Surrogate-model predictions

| Crystal | Space group | Case | Method | Remark | Result |
|---|---|---|---|---|---|
| diamond cubic Si | Fd-3m | interstitial Cl next to interstitial Cu | ML-estimated HSE06 hybrid DFT | - | binding energy (neutral defects, positive means attraction) 0.88 eV |
| ZrHfO4 | Pc | Mg_{Zr}-N_{O} pair, ordered alloy phase | ML-HSE06 hybrid DFT | - | binding energy ((Mg_{Zr}–N_{O}) (q = -3) formed from Mg_{Zr} (q = -2) + N_{O} (q = -1), positive means attraction) -0.61 eV |
| beta-Si3N4 | - | C_{Si}-Zn_{Si} pair | ML-HSE06 hybrid DFT | - | binding energy (Fermi level at the conduction band minimum, positive means attraction) -1.87 eV |
| GaN | - | Cd_{Ga}-Y_{Ga} pair | ML-estimated HSE06 hybrid DFT | shallow levels aren't counted | E(+1/0) - E_VBM 0.01 eV |
| monoclinic ZrO2 | - | Mn_{Zr}-Nb_{Zr} pair | estimated HSE06 hybrid DFT | - | binding energy ((Mn_{Zr}–Nb_{Zr}) (q = +2) formed from Mn_{Zr} (q = +1) + Nb_{Zr} (q = +1), positive means attraction) -0.04 eV |
| zinc-blende GaAs | F-43m | Na on Ga's site next to Si on As's site | ML-estimated HSE06 hybrid DFT | - | binding energy ((Na_{Ga}–Si_{As}) (q = -2) formed from Na_{Ga} (q = -1) + Si_{As} (q = -1), positive means attraction) -0.15 eV |
| anatase TiO2 | - | chromium diffusing interstitially, charge state +1 | surrogate HSE06 hybrid DFT | - | migration barrier 0.93 eV |
| 3C-SiC | - | nitrogen diffusing interstitially, charge state +2 | surrogate r2SCAN meta-GGA | - | migration barrier 2.38 eV |
| HfO2 | Pca21 | Cd on Hf's site next to Ti on Hf's site | surrogate HSE06 hybrid DFT | shallow levels aren't counted | E(+1/0) - E_VBM 0.54 eV |
| alpha-quartz SiO2 | - | B_{Si}-Zn_{Si} pair | ML-predicted HSE06 hybrid DFT | - | binding energy ((B_{Si}–Zn_{Si}) (q = -1) formed from B_{Si} (q = 0) + Zn_{Si} (q = -1), positive means attraction) 1.42 eV |
| CuAu-I ordered GaInAs2 | P-4m2 | Ti_{In}-V_{Ga} pair, ordered alloy phase | ML-estimated HSE06 hybrid DFT | shallow levels aren't counted | E_CBM - E(−1/−2) 0.29 eV |
| corundum Al2O3 | - | cobalt diffusing interstitially, charge state 0 | ML-r2SCAN meta-GGA | - | migration barrier 1.77 eV |